Estimates for ideal, clean interfaces

Compound, Theory, Remark, Result
Pm-3m LaPd3(111) on Fddd TiGe2(001), surrogate r²SCAN+rVV10, -, work of separation (WoS) 2.4 J/m²
orthorhombic Sc2S3(001)/orthorhombic BaCu2Se2(001), surrogate r²SCAN+rVV10, -, work of separation (WoS) 1.07 J/m²
P-6m2 MoC(11-20) on P3121 GaAsO4(0001), surrogate r²SCAN+rVV10, this method failed a lab check: work of separation, work of separation (WoS) 2.33 J/m²
cubic Ni3Si(100)/tetragonal Ba2ZrO4(001), surrogate r²SCAN+rVV10, this method failed a lab check: work of separation, work of separation (WoS) 1.28 J/m²
orthorhombic LaOS(110)/hexagonal MoTe2(0001), surrogate r²SCAN+rVV10, -, work of separation (WoS) 0.42 J/m²
tetragonal Ta2B(001)/hexagonal WSe2(0001), surrogate r²SCAN+rVV10, this method failed a lab check: work of separation, work of separation (WoS) 1.21 J/m²
cubic Nb3Ge(111)/hexagonal CaAgP(0001), surrogate r²SCAN+rVV10, this method failed a lab check: work of separation, work of separation (WoS) 1.53 J/m²
hexagonal Ti5Si3(10-10)/cubic Au(111), surrogate r²SCAN+rVV10, -, work of separation (WoS) 3.69 J/m²
Pm-3m ScPt3(100) on P63/mmc PtSn(10-11), surrogate r²SCAN+rVV10, -, work of separation (WoS) 3.06 J/m²
hexagonal NbAu2(10-10)/cubic RuSi(110), surrogate r²SCAN+rVV10, this method failed a lab check: work of separation, work of separation (WoS) 4.39 J/m²
rhombohedral LaCuO3(01-12)/tetragonal CaGeN2(100), surrogate r²SCAN+rVV10, this method failed a lab check: work of separation, work of separation (WoS) 2.89 J/m²
Zr(0001) on LaAlO3(11−20) (rhombohedral perovskite structure), surrogate r²SCAN+rVV10, this method failed a lab check: a work of adhesion's change between two substrates, interfacial cleavage energy 2.29 J/m²
TaN(10-10) (P-62m)/cubic ZrW2(110), surrogate r²SCAN+rVV10, -, work of separation (WoS) 4.78 J/m²
cubic KI(100)/rhombohedral BaSiF6(10-10), surrogate r²SCAN+rVV10, -, work of separation (WoS) 0.27 J/m²
hexagonal Zr2InN(0001)/cubic Rh(110), surrogate r²SCAN+rVV10, -, work of separation (WoS) 5.44 J/m²
hexagonal Hf5Si3(0001)/hexagonal BaAgP(0001), surrogate r²SCAN+rVV10, this method failed a lab check: work of separation, work of separation (WoS) 2.18 J/m²